Estimates for ideal, clean interfaces

## cubic TiC (100)/α-Th (111)
ML-estimated r2SCAN+rVV10 results
work of separation (WoS): 2.86 J m⁻²